Surrogate-model predictions

We ran ML-predicted HSE06 on Sr on C's site next to interstitial H in 4H-SiC (space group P63mc) and found that its binding energy (positive if they attract) (between neutral defects) is 2.83 eV.
When a nearest-neighbor pair of Fe on the Si site and a Cd_Si substitution in α-quartz SiO2 is calculated with ML-HSE06, the binding energy (attraction positive) for Cd_Si(-1) + Fe_Si(-1) → Cd_Si–Fe_Si(-2) is 0.11 eV.
When migration of interstitial Hf in Cu2O (space group Pn-3m) (cuprite, charge +4) is calculated with ML-r2SCAN, the migration barrier is 1.14 eV.
When a complex of lithium on the magnesium site and a potassium interstitial in rock-salt MgO is calculated with estimated HSE06, the pair binding energy for a Fermi level at the conduction band's bottom is 0.8 eV.